A fitted model's guesses for possibly hypothetical materials

ML-r²SCAN+rVV10 run on non-crystalline silicon boron aluminum oxynitride (B/(Si+B+Al) = 0.33, Al/(Si+B+Al) = 0.11, N/(N+O) = 0.73) (remark: a learned potential made the glass) finished: volumetric mass density = 2.70 g/cm3
ML-r²SCAN+rVV10 run on amorphous Hf63W25Ga12 oxide (remark: a learned potential made the glass) finished: modulus of elasticity = 96 GPa
an ML model of a learned potential run on amorphous Si72La28 oxynitride with 23% N finished: volumetric mass density = 3.78 g/cm3
ML-DFT-r2SCAN run on amorphous As94Sr6 oxide (remark: a learned potential made the glass) finished: predicted bandgap with tail states = 3.09 eV
ML-DFT-r2SCAN run on Mg3GeSb4(BF4)4F18 (space group R3) finished: r2SCAN electronic dielectric constant = 2.20
ML-r²SCAN+rVV10 run on triclinic SbPO2F6 (space group P-1) finished: bulk modulus K = 15.5 GPa
ML-r²SCAN with HSE06 band edges run on ScNi2Ga on AlN(10-10) (remark: this method failed a lab check) finished: barrier height ΦBn = 2.51 eV
ML-r²SCAN+rVV10 run on monoclinic RbMgBr2Cl (space group P21/m) finished: predicted band gap = 4.91 eV
ML-r²SCAN+rVV10 with HSE06 band edges run on ZrPtGe (101) on a BaMg2As2 (10-11) substrate, fit 3 (remark: this method failed a lab check) finished: barrier height ΦBn = 0.37 eV
ML-r²SCAN with HSE06 band edges run on orthorhombic CuMgVO4 (space group Cmcm), Al-for-Mg substitution (remark: further charges may be stable) finished: transition level ε(+/0) measured from the VBM = 1.77 eV
ML-r²SCAN with HSE06's shift run on a-Sn–Ge (90 at.% Sn and 10 at.% Ge) (remark: a learned potential made the glass; this method failed a lab check) finished: predicted Tauc optical gap = 0.38 eV
ML-r²SCAN+U and HSE06 run on cubic mercury ferrite (space group Fd-3m) finished: optical permittivity ε_opt = 5.65
ML-r²SCAN+rVV10 run on non-crystalline Zn0.71Zr0.27Hf0.02O1.29 (remark: a learned potential made the glass) finished: energy of formation ΔEf = -2.33 eV/atom
ML-DFT-r2SCAN run on Ca6NbS2O6F7 (space group P21), (001) surface finished: ionization potential = 5.29 eV
ML-DFT-r2SCAN run on hexagonal ZrSc3N4 (space group P63/mmc), (10-11) surface finished: γ_surf = 2.14 J/m^2
ML-r²SCAN with HSE06 band edges run on monoclinic Ca2Ga(CN2)2N (space group Pm), Os-for-Ca substitution (remark: further charges may be stable) finished: transition level ε(0/−) measured from the VBM = 2.23 eV
ML-r²SCAN+rVV10 run on rhombohedral MoS2 (0001)/Si (110) junction, fit 2 (remark: this method failed a lab check) finished: ideal work of separation = 0.38 J/m^2
ML-r²SCAN+rVV10 run on rhombohedral GeTe (11-20)/KAlF4 (001) junction (remark: this method failed a lab check) finished: ideal work of separation = 0.16 J/m^2
ML-r²SCAN+rVV10 run on Na3Ag3Ta2S8 (space group C2) finished: formation energy per atom = -0.92 eV/atom
ML-DFT-r2SCAN run on orthorhombic Cs10TaAsSe8Cl4 (space group Imm2), (011) surface finished: γ_surf = 0.14 J/m^2
ML-r²SCAN+rVV10 with HSE06 band edges run on I-42d CuInS2(101) on Pnma NdRhO3(100) (remark: 4f levels left out) finished: Ev(CuInS2) - Ev(NdRhO3) = 0.47 eV
ML-DFT-r2SCAN run on triclinic Sr3TbRhO6 (space group P-1) finished: effective mass of a hole (m*h) = 5.6 m₀
ML-RPBE run on orthorhombic Mn5SiC (space group Cmcm), (130) surface finished: Ead of H using RPBE = -0.62 eV
ML-RPBE run on tetragonal SrGdCo5Ag2P5 (space group I4/mmm), (301) surface finished: Ead of S using RPBE = -1.55 eV